Approximate values: calculated results with some random noise added.

Question: For the junction between Ga0.8125In0.1875N and gallium nitride on a (0001) ZnO substrate, what is the barrier height for electrons going from In0.1875Ga0.8125N to GaN in approximate HSE06 + SOC? Answer: 0.62 eV.
Question: For the junction between Ag0.5K0.5NbO3 and K0.5Ag0.5Ta0.5Nb0.5O3 on a (001) SrTiO3 substrate (remark: this method failed a lab check: barrier for electrons), what is the barrier height for electrons going from K0.5Ag0.5NbO3 to K0.5Ag0.5Ta0.5Nb0.5O3 in approximate dielectric-dependent hybrid + SOC? Answer: 0.27 eV.
Our approximate HSE06 + SOC estimate of the barrier height for electrons going from Si0.09375Ge0.90625 to Al0.875Ga0.125As0.8125P0.1875 for the junction between Ge0.90625Si0.09375 and Al0.875Ga0.125As0.8125P0.1875 on a (110) Ge substrate (remark: this method failed a lab check: barrier for electrons) is about 0.08 eV.
The predicted barrier height for electrons going from In0.3125Al0.125Ga0.5625As0.25P0.75 to GaAs0.9375P0.0625 for In0.3125Al0.125Ga0.5625As0.25P0.75/GaAs0.9375P0.0625 on GaAs(001), using approximate HSE06 + SOC, is -0.23 eV.
Note on the junction between Ge0.4375Si0.5625 and silicon on a (001) Ge substrate: barrier height for electrons going from Si0.5625Ge0.4375 to Si with approximate HSE06 + SOC is -0.69 eV.
The approximate HSE06 + SOC number for the barrier height for electrons going from Zn0.5625Cd0.4375S to ZnS0.8125Te0.1875 of the junction between Cd0.4375Zn0.5625S and ZnTe0.1875S0.8125 on a (001) ZnS0.8125Te0.1875 substrate is 0.55 eV.
The barrier height for electrons going from Al0.4375Ga0.5625As0.25P0.75 to Al0.9375Ga0.0625P for the junction between Al0.4375Ga0.5625As0.25P0.75 and Ga0.0625Al0.9375P on a (001) In0.3125Ga0.6875P substrate, according to approximate HSE06 + SOC, is about -0.35 eV.
The approximate dielectric-dependent hybrid + SOC functional places the barrier height for electrons going from β-Al0.5Ga1.5O3 to β-Al1.5Ga0.5O3 for the junction between β-Ga1.5Al0.5O3 and β-Ga0.5Al1.5O3 on a (001) β-Al1.5Ga0.5O3 substrate at about 0.84 eV.
The barrier height for electrons going from In0.3125Ga0.6875As to In0.375Al0.625As for the junction between Ga0.6875In0.3125As and Al0.625In0.375As on a (001) InP substrate, according to approximate HSE06 + SOC, is about 0.8 eV.
As for the junction between gallium arsenide and In0.625Al0.25Ga0.125As0.1875P0.8125 on a (001) GaAs substrate, the barrier height for electrons going from GaAs to In0.625Al0.25Ga0.125As0.1875P0.8125 with approximate HSE06 + SOC comes out at 0.1 eV.
The table lists the approximate HSE06 + SOC barrier height for electrons going from Hg0.3125Zn0.1875Mg0.5S0.4375Se0.3125Te0.25 to InP for the junction between Hg0.3125Zn0.1875Mg0.5S0.4375Se0.3125Te0.25 and indium phosphide on a (110) InP substrate (remark: this method failed a lab check: barrier for electrons) as 0.10 eV.
Method: approximate HSE06 + SOC; property: barrier height for electrons going from AlAs0.9375Sb0.0625 to Al0.375Ga0.625As; structure: the junction between AlSb0.0625As0.9375 and Ga0.625Al0.375As on a (001) Al0.375Ga0.625As substrate; value: about 0.0 eV.
Approximate HSE06 + SOC | In0.6875Al0.3125P/AlAs0.625Sb0.375 on InP(001) | barrier height for electrons going from In0.6875Al0.3125P to AlAs0.625Sb0.375 | 0.0 eV
Estimated barrier height for electrons going from KNbO3 to KTaO3 for the junction between potassium niobate and potassium tantalate on a (001) SrTiO3 substrate (remark: this method failed a lab check: barrier for electrons) (approximate dielectric-dependent hybrid + SOC): 0.56 eV.
In approximate dielectric-dependent hybrid + SOC, the barrier height for electrons going from SrHfO3 to PbHfO3 associated with SrHfO3/PbHfO3 on LaInO3(001) (remark: this method failed a lab check: barrier for electrons) is -2.11 eV.
Applied to the junction between Pb0.5Sr0.5GeO3 and lanthanum gallate on a (001) LaGaO3 substrate (remark: this method failed a lab check: barrier for electrons), approximate dielectric-dependent hybrid + SOC gives the barrier height for electrons going from Sr0.5Pb0.5GeO3 to LaGaO3 as 3.81 eV.
